Machine-learning estimates, not calculations

crystal, theory, remark, work of separation [J/m²]
P63/mcm Y5Ge3(0001) on P63/mmc WS2(0001), surrogate r2SCAN+rVV10, this method failed a lab check: work of separation, 1.3
P4mm BaTiO3(100) on Fm-3m KBr(100), surrogate r2SCAN+rVV10, -, 0.5
P6/mmm ThNi2(10-10)/I41/amd HfSiO4(101) stack, surrogate r2SCAN+rVV10, this method failed a lab check: work of separation, 1.7
Si2N2O(110) (sinoite type)/Zr(0001) interface, surrogate r2SCAN+rVV10, this method failed its lab check, 2.9
R-3m TlSbTe2(0001)/Fd-3m C(111) stack, surrogate r2SCAN+rVV10, -, 1.1
P4/mmm FePt(001) on Fm-3m Pt(110), surrogate r2SCAN+rVV10, -, 5.7
P63/mmc Cr2AlC(10-10)/R-3m Y2C(10-14) stack, surrogate r2SCAN+rVV10, -, 1.9
P63/mmc V2AlC(0001) on P3121 GeO2(10-10), surrogate r2SCAN+rVV10, this method failed a lab check: work of separation, 4.3
Al2O3(11−20) (corundum structure)/Sr(001) interface, surrogate r2SCAN+rVV10, this method failed a lab check: a work of adhesion's change between two substrates, 1.3
PbF2(111) (fluorite type)/Pb(111) interface, surrogate r2SCAN+rVV10, this method failed a lab check: a work of adhesion's change between two substrates, 0.4
N-terminated TaN(10−12) (tungsten carbide structure)/Ir(111) interface, surrogate r2SCAN+rVV10, "this method has passed no lab check, and failed one on pairs that react", 2.8
Pmmn Cu3Al(001)/P63/mmc Ti2GaN(0001) stack, surrogate r2SCAN+rVV10, -, 4.3
R-3c TeO3(01-12)/R-3m Ge4As2Te7(0001) stack, surrogate r2SCAN+rVV10, -, 1.1
Nb(110) on Mg-ended KMgF3(001) (cubic perovskite structure), surrogate r2SCAN+rVV10, this method failed a lab check: a work of adhesion's change between two substrates, 0.6
Im-3m Na(111)/Pnnm FeAs2(001) stack, surrogate r2SCAN+rVV10, this method failed a lab check: work of separation, 1.4
Pm-3m Cu3Au(100)/Fm-3m ZrN(100) stack, surrogate r2SCAN+rVV10, -, 2.4
P63/mmc Hf(0001)/P-62m Pd2Si(10-10) stack, surrogate r2SCAN+rVV10, -, 4.2
P4132 Nb3Al2C(100)/P6/mmm TaB2(10-12) stack, surrogate r2SCAN+rVV10, -, 4
Fm-3m SrF2(111)/I4/mmm Dy2O2Te(102) stack, surrogate r2SCAN+rVV10, -, 0.7
Fm-3m ScS(100)/P63/mmc PdTe(0001) stack, surrogate r2SCAN+rVV10, -, 1.7
Fm-3m Rh(110) on P4/nmm BiOF(001), surrogate r2SCAN+rVV10, this method failed a lab check: work of separation, 1
Cmcm SrSn(001)/P63/mcm Sc5Si3(10-10) stack, surrogate r2SCAN+rVV10, -, 1.4
I4/mcm Ta2B(001) on Im-3m Fe(110), surrogate r2SCAN+rVV10, -, 5.2
C2/m CuAl(001)/F-43m GaSb(100) stack, surrogate r2SCAN+rVV10, this method failed a lab check: work of separation, 1.7
Pnma CoB(210)/I-42d CuInS2(110) stack, surrogate r2SCAN+rVV10, this method failed a lab check: work of separation, 1.5
Cmcm AgCuS(010)/F-43m VFeSb(110) stack, surrogate r2SCAN+rVV10, -, 2
P4/mbm YB4(100)/P63/mcm Zr5Si3(0001) stack, surrogate r2SCAN+rVV10, -, 3.9
P-6m2 LiPd(10-10)/R-3m NaRhO2(0001) stack, surrogate r2SCAN+rVV10, this method failed a lab check: work of separation, 0.8
P63/mmc ScAl3C3(0001)/Fm-3m Ba2MgWO6(111) stack, surrogate r2SCAN+rVV10, -, 2.7
Fm-3m InTe(111)/P42/mnm TaO2(101) stack, surrogate r2SCAN+rVV10, -, 1
I4/mmm Ca2ZnN2(001)/Pm-3m SrZrO3(100) stack, surrogate r2SCAN+rVV10, -, 1.6
P63/mmc NiSb(10-11)/P4/nmm PrOBr(001) stack, surrogate r2SCAN+rVV10, this method failed a lab check: work of separation, 0.5